Surrogate-model predictions

compound; symmetry; case; theory; migration barrier [eV]
LiTaO3; R3c; In migration by the interstitial mechanism, rhombohedral, charge +3; estimated r2SCAN meta-GGA; 2.37
cubic boron arsenide; No. 216; V_B-mediated K_B diffusion, zinc-blende, -1 charge state; surrogate HSE06 hybrid DFT; 3.59
hexagonal silicon carbide; No. 186; migration of the Ba interstitial, 4H, +2 charge state; surrogate r2SCAN meta-GGA; 2.38
tetragonal hafnium silicate; No. 141; migration of the N interstitial, zircon-type, -1 charge state; ML-r2SCAN meta-GGA; 1.32
trigonal germanium dioxide; No. 152; migration of the Al interstitial, α-quartz, -1 charge state; estimated r2SCAN meta-GGA; 2.04
WSe2; P63/mmc; Cr migration by the interstitial mechanism, bulk 2H, charge 0; ML-estimated r2SCAN meta-GGA; 1.07
MgO; Fm-3m; As migration by the vacancy mechanism, rock-salt, on O's site, paired with a vacancy of O, charge +1; surrogate r2SCAN meta-GGA; 2.95
cubic SiGe; No. 216; migration of the vanadium interstitial, ordered zinc-blende, +2 charge state; ML-r2SCAN meta-GGA; 1.47
TiO2; I41/amd; Ru migration by the interstitial mechanism, anatase, charge +3; ML-predicted HSE06 hybrid DFT; 1.48
YF3; Pnma; S migration by the vacancy mechanism, orthorhombic, on F's site, paired with a vacancy of F, charge -2; estimated HSE06 hybrid DFT; 2.2
cubic silver; No. 225; V_Ag-mediated Fe_Ag diffusion, fcc; ML-predicted r2SCAN meta-GGA; 0.62
AlN; P63mc; P migration by the interstitial mechanism, wurtzite, charge +5; ML-estimated r2SCAN meta-GGA; 3.14
Al2O3; C2/m; Ag migration by the vacancy mechanism, θ-phase, on Al's site, paired with a vacancy of Al, charge -5; ML-predicted r2SCAN meta-GGA; 2.26
ZnTe; F-43m; Hf migration by the interstitial mechanism, zinc-blende, charge +2; estimated r2SCAN meta-GGA; 1.22
tetragonal zirconia; No. 137; V_Zr-mediated Hf_Zr diffusion, tetragonal, -4 charge state; surrogate r2SCAN meta-GGA; 3.24
cubic aluminum arsenide; No. 216; migration of the Co interstitial, zinc-blende, +2 charge state; ML-HSE06 hybrid DFT; 0.74
InP; F-43m; Lu migration by the vacancy mechanism, zinc-blende, on In's site, paired with a vacancy of In, charge -3; ML-r2SCAN meta-GGA; 1.74
Ge; Fd-3m; Ru migration by the interstitial mechanism, diamond-cubic, charge +2; ML-predicted r2SCAN meta-GGA; 0.85
Si3N4; P63/m; P migration by the interstitial mechanism, β-phase, charge 0; ML-estimated r2SCAN meta-GGA; 0.57
ZnS; F-43m; Re migration by the vacancy mechanism, zinc-blende, on Zn's site, paired with a vacancy of Zn, charge -1; estimated HSE06 hybrid DFT; 2.04
tetragonal tin monoxide; No. 129; migration of the Ta interstitial, tetragonal, +5 charge state; ML-r2SCAN meta-GGA; 1.4
cubic cuprous oxide; No. 224; migration of the Fe interstitial, cuprite, +3 charge state; surrogate HSE06 hybrid DFT; 0.63
tetragonal zirconium silicate; No. 141; V_O-mediated Te_O diffusion, zircon-type, neutral; ML-HSE06 hybrid DFT; 4.31
cubic boron nitride; No. 216; migration of the Pd interstitial, zinc-blende, +2 charge state; estimated r2SCAN meta-GGA; 2.11
cubic cadmium telluride; No. 216; migration of the Mo interstitial, zinc-blende, +1 charge state; ML-r2SCAN meta-GGA; 0.81
trigonal lanthanum oxide; No. 164; V_O-mediated Se_O diffusion, hexagonal, neutral; ML-predicted r2SCAN meta-GGA; 2.73
hexagonal gallium nitride; No. 186; migration of the Sc interstitial, wurtzite, +1 charge state; surrogate r2SCAN meta-GGA; 1.63
cubic silicon; No. 227; V_Si-mediated Fe_Si diffusion, diamond-cubic, +1 charge state; estimated HSE06 hybrid DFT; 1.53
cubic YAG; No. 230; migration of the Ru interstitial, garnet, +2 charge state; ML-estimated r2SCAN meta-GGA; 1.43
cubic cobalt disilicide; No. 225; V_Co-mediated Sb_Co diffusion, fluorite-type; surrogate r2SCAN meta-GGA; 2.82
cubic nickel disilicide; No. 225; V_Si-mediated O_Si diffusion, fluorite-type; surrogate r2SCAN meta-GGA; 1.56
cubic platinum; No. 225; V_Pt-mediated Au_Pt diffusion, fcc; ML-r2SCAN meta-GGA; 1.35